Properties predicted by machine learning (not simulated directly).

Calculations on TiPdBr$_3$Cl$_3$ (Fdd2, no. 43) with ML-r²SCAN yield a shear modulus of 4.3 GPa.
Calculations on the BaSnO$_3$/Ba$_{0.5}$Sr$_{0.5}$Hf$_{0.75}$Ti$_{0.25}$O$_3$ heterojunction on a (001) NdScO$_3$ substrate with an ML model of a dielectric-dependent hybrid+SOC (remark: this method failed a lab check) yield an electron barrier from the first layer into the second of 1.5 eV.
Calculations on magnesium on the sodium site in NaPbB$_5$O$_9$ (P2$_1$/c, no. 14) (under the most favorable growth conditions for the defect) with ML-r²SCAN with HSE06 band edges (remark: further charges may be stable) yield a formation energy with Fermi level in mid gap of 0.9 eV.
Calculations on the Tl$_3$Hf–Al$_2$O$_3$ interface, with 4.5 O/nm² at the interface with ML-r²SCAN (remark: a learned potential made the glass) yield a unrelaxed work of separation of 2.4 J/m².
Calculations on HgAu$_2$F$_8$ (P4/mcc, no. 124) with ML-GW (G₀W₀@r²SCAN) yield an estimated band gap of 4.8 eV.
Calculations on ML ZrSe$_3$ on an In(101) electrode with ML-r²SCAN+rVV10 yield a unrelaxed work of separation of 0.8 J/m².
Calculations on the zinc vacancy in Zn$_3$O$_2$S (Pmc2$_1$, no. 26) with ML-r²SCAN with HSE06 band edges (remark: further charges may be stable) yield a transition level above valence band (0/-1) of 1.0 eV.
With ML-r²SCAN, we obtain for AgFe$_2$SbTe$_4$(111) surface (I$\bar{4}$2m, no. 121) a surface energy of 0.3 J/m².
With ML-r²SCAN, we obtain for Ir and Ti on each other's sites in Mg2Ti3In2Ir (Immm) (charge: 0) an energy to exchange two nearby atoms of 1.3 eV.
With ML-r²SCAN+rVV10, we obtain for Cr(110) on MgF2(100) (rutile structure) (remark: this method failed a lab check) a work of separation of 0.7 J/m².
With ML-r²SCAN, we obtain for Ag in dilute solid solution in aluminium (I4/mmm, no. 139) a heat of solution from its element of 0.3 eV.
With ML-r²SCAN+rVV10, we obtain for plutonia(100) surface (P4$_2$/mnm, no. 136) an ionization potential of 5.5 eV.
With ML-r²SCAN+rVV10, quasi-harmonic to first order, we obtain for Li$_4$InRh$_3$Se$_2$S$_6$ (R3, no. 146) a mean linear thermal expansion at 300 K by r2SCAN of 10 10⁻⁶/K.
Calculations on a tetragonal XeF$_2$(101)/bixbyite Dy$_2$O$_3$(110) junction with ML-r²SCAN+rVV10 with HSE06 band edges (remark: 4f levels left out) yield a valence offset (film less substrate) of -1.0 eV.
With an ML model of a dielectric-dependent hybrid+SOC, we obtain for the AgTaO$_3$/BiAlO$_3$ heterojunction on a (001) KTaO$_3$ substrate (remark: this method failed a lab check) a hole barrier from the first layer into the second of 0.0 eV.
Calculations on a-Te$_{17}$Se$_{83}$ (at.%) with ML-HSE06 (remark: a learned potential made the glass) yield an estimated gap without tail states of 1.8 eV.
With ML-r²SCAN+rVV10, we obtain for Pd$_2$LuRh$_3$Se$_2$S$_6$(0001) surface (R$\bar{3}$m, no. 166) an ionization potential of 5.3 eV.
With ML-r²SCAN, we obtain for Ni$_{46}$Cu$_{25}$Co$_{16}$Ba$_{13}$ metallic glass (at.%) (remark: a learned potential made the glass) a formation energy of 0.1 eV/atom.
With ML-r²SCAN+rVV10 with HSE06 band edges, we obtain for Sb(0001) deposited on paratellurite-type TeO$_2$(100) an electron barrier of 1.9 eV.
Calculations on CaLa$_3$Al$_6$O$_{24}$ (P1, no. 1) with ML-HSE06 yield an estimated band gap of 1.9 eV.
With ML-r²SCAN, we obtain for Sr$_5$ZnFe$_2$O$_9$ (I4$_1$/acd, no. 142) (evaluated at temperature T = 300 K) an isotopically pure lattice thermal conductivity of 2.4 W/(m K).
Calculations on MnVBiO$_6$ (Pbcn, no. 60) (evaluated at temperature T = 300 K) with ML-r²SCAN+U yield an isotopically pure lattice thermal conductivity of 2.7 W/(m K).
With ML-r²SCAN and HSE06, we obtain for SrCu$_2$F$_6$ (C2/m, no. 12) a static dielectric constant of 6.3.
Calculations on LiTiNbSe$_2$S$_3$ (P$\bar{1}$, no. 2) with ML-r²SCAN+rVV10, quasi-harmonic to first order yield a mean linear thermal expansion at 300 K by r2SCAN of 20 10⁻⁶/K.
Calculations on a-Mg$_{24}$S$_{76}$ (at.%) with ML-r²SCAN (remark: a learned potential made the glass) yield a static dielectric constant of 8.
Calculations on holmium oxide telluride(100) surface (I4/mmm, no. 139) with ML-r²SCAN+rVV10 yield a surface energy of 1.1 J/m².
Calculations on Ca on Ce's site in Ce2ZrS5 (Pnma) with ML-r²SCAN+rVV10 with HSE06 band edges (remark: further charges may be stable) yield a transition level above valence band (+1/0) of 0.4 eV.
With ML-r²SCAN, we obtain for La$_2$Gd$_3$Y$_4$IBr$_2$O$_{12}$ (P$\bar{1}$, no. 2) (evaluated at temperature T = 300 K) an isotopically pure lattice thermal conductivity of 3.2 W/(m K).
Calculations on platinum on the cadmium site in CdAl$_4$As$_4$Se (R3m, no. 160) with ML-r²SCAN with HSE06 band edges (remark: further charges may be stable) yield a transition level above valence band (0/-1) of 1.1 eV.
Calculations on Ba$_3$Sr$_3$Bi$_4$Te$_4$S$_8$ (P3, no. 143) with ML-r²SCAN and r²SCAN+rVV10 yield an electronic permittivity of 8.
With ML-r²SCAN, we obtain for the (001) surface of RbHg (P-1) a work function of 1.9 eV.
Calculations on holmium on the barium site in Ba$_2$YSbO$_6$ (Fm$\bar{3}$m, no. 225) with ML-r²SCAN with HSE06 band edges (remark: further charges may be stable; 4f levels left out) yield a transition level above valence band (+1/0) of 4.5 eV.